Estimates, from a fitted model

# ML-estimated thermal conductivity κ [W/m·K]
Rh0.04Co0.96As2 10.1
Cd0.91Zn0.09Te (F-43m) 2.80
Bi2BrNO4 0.84
MgGeAs2 8.4
Ba3MoO6 (Fm-3m) 1.32
Pb5C3O11 1.05
Mg0.12Be0.03Zn0.84Ga0.01Se 3.86
Li13As4N10Cl3 (Fm-3m) 3.16
Al0.77B0.23N 15.9
ScNiS 12.4
CeOSmSe2 1.39
Sr(HO)2 8.1
RbLaAl3F13 2.09
MgAg2SnSe4 0.67
KSbTe2 0.80
Li4Re6Te11 1.82
CaGe2Sr2 1.22
Sr3InAs3 1.21
Ho2Te3 1.36
PtF2 9.1
HfFePd 12.7
MnGeSe3 2.78
Li4TiBi6Si3O19 1.27
BeAl1.98Cr0.02O4 28.6
HfCdSb 14.0
YTi4ZnH3O12 1.82
Fe2Si3 (P-4c2) 9.6
Sc2Se3S12 (P21/c) 1.71
O6H4MnI (C2/m) 1.12
RuC3O8 4.64
GeBiTe3 0.71
Li2YbLuF8 2.86